A fitted model's guesses for materials that may not exist (not calculations)

Cd2O5Te in C2/c by ML-r2SCAN shifted to the HSE06 gap => efficiency of an ideal solar cell 0.5 μm thick by direct absorption 4 %
LaMg5Sn2 in Immm by ML-r2SCAN => interband ε2 (1 eV) 35
Cu6Li5Th5 in P6/mmm by ML-r2SCAN => log moment slope with log volume 2.1
AlPtY in P2_1 by ML-r2SCAN => permittivity at 633 nm (ε1) -2
GeMnO3 in Pmma by ML-r2SCAN+U => hole density of states mass 5 m_e
KBa2Fe2Sb3 in C2/c by ML-r2SCAN => isochoric specific heat at 298 K 0.25 J/(g K)
LiNdTi2O6 in Pmc21 by ML-r2SCAN => mean sound speed 4.2 km/s
Ni10ScZr in Pmmm by ML-r2SCAN => rms Fermi velocity 3.3 ×10⁵ m/s